A fitted model's guesses for materials that may not exist (not calculations):

Mg2SSe (space group P4/nmm) was studied in ML-r²SCAN+rVV10, where its predicted direct band gap equals 2.90 eV.
Within ML-DFT (r2SCAN), Ti2SiBa (space group P63/mmc, hexagonal) is found to have a width of the hyperbolic region of 0.000 eV.
CdZrO3 (space group Cmcm) was studied in ML-DFT (r2SCAN), where its electron effective mass me* along the c direction equals 0.36 mₑ.
Within ML-DFT (r2SCAN), C18H13BrSe (space group P-1, triclinic) is found to have a r2SCAN band gap without spin-orbit coupling of 2.81 eV.
Zr2MnPd4As3 (space group P-4m2, tetragonal) was studied in ML-DFT (r2SCAN), where its bulk resistivity × electron mean free path equals 35.4 ×10⁻¹⁶ Ω m².
rhombohedral Pt2Te3(0001) on rhombohedral Al2O3(01-12) was studied in ML-r²SCAN+rVV10, where its interface dipole potential step ΔV equals -0.10 eV.
VIrGe (space group Pnma, orthorhombic) was studied in ML-DFT (r2SCAN), where its single-crystal elastic constant C11 equals 290 GPa.
Within ML-DFT (r2SCAN), Ba2CrNi3As2Pd3 (space group Imm2) is found to have an imaginary part of the dielectric constant due to interband transitions at 3 eV of 9.9.